Q: What does ML-r²SCAN+rVV10 give for the Pt (111)/Mg-terminated cubic perovskite-structured KMgF3 (001) interface (remark: this method failed a lab check)?
A: The interfacial cleavage energy is 0.57 J m⁻².

Q: What does ML-DFT-r2SCAN give for CaISn6 [P4/mmm, tetragonal]?
A: The bulk modulus is 40.2 GPa.

Task: estimate the ML-DFT-r2SCAN result for Fe3Nb on amorphous ZrO2 with 4.5 O/nm² between them (remark: a learned potential made the glass).
Answer: work of separation with slabs frozen at the interface geometry 3.25 J m⁻²

Task: estimate the ML-DFT-r2SCAN result for Mg2CuNiO4 [P2/m].
Answer: ΔEf -1.95 eV/atom

Task: estimate the ML-r²SCAN+rVV10 result for amorphous Al65Co25Fe10 oxynitride with 12% N (remark: a learned potential made the glass).
Answer: elastic modulus 146 GPa

Task: estimate the ML-DFT-HSE06 result for Ba2MnHfS6 [P21/c, monoclinic].
Answer: estimated bandgap 0.90 eV

Q: What does ML-DFT-r2SCAN give for Al2SbPd2Pt3 [Pbcm, orthorhombic]?
A: The estimated bandgap is 0.00 eV.

Task: estimate the ML-DFT-r2SCAN result for crystalline OsCo on amorphous Al2O3 (remark: a learned potential made the glass; this method failed a lab check).
Answer: metal gate effective work function 4.93 eV